Machine-learning estimates for possibly hypothetical materials (not simulated directly)

formula, space group, functional, F_vib(50 K) [meV atom⁻¹]
Ba3Cu6Ge3Te4Se8, "I222, No. 23", ML-r2SCAN+rVV10, 22.0